Estimates, from a fitted model

Columns: ML-estimated forbidden gap [eV]; ML-estimated melting point [K]
Ag3KS5Sm2: 2.20, 1333
La4Si0.06Ge2.94S6O6: 3.65, 1529
AgCdLiO7V2: 2.34, 1105
In0.08Al0.92Sb: 1.62, 1185
CdO6SeSr2: 3.76, 1612
F14NSb2V: 3.32, 436
FeOBr0.51Cl0.49: 2.19, 994
HoNdO9W2: 3.93, 1813
Ba0.5Sr0.5O: 4.64, 2293
Rb5GeAs3: 0.95, 929
KY(SO3)2: 5.78, 1006
ZnCr1.92Mo0.08Se4: 1.24, 1505
LiMg0.66Zn0.34AlH6: 4.49, 673
La2Li2S6Si: 3.43, 1404
Na0.2K0.8Ag2PSe4: 2.19, 890
Cr32Ir6S21: 0.50, 1543
GaO0.69Se0.31: 2.64, 1374
Zn0.97Cs0.03O: 3.18, 2088
Cu2GeSe2.9S0.1: 0.95, 959
Li0.64AlAg0.36Te2: 2.53, 1057
Cs3Nb2AsSe10.25S0.75: 1.39, 928
SnS0.6O1.4: 2.61, 1491
Al4Fe14O33Sr6: 2.10, 1721
CsErCdTe2.7O0.3: 1.84, 1325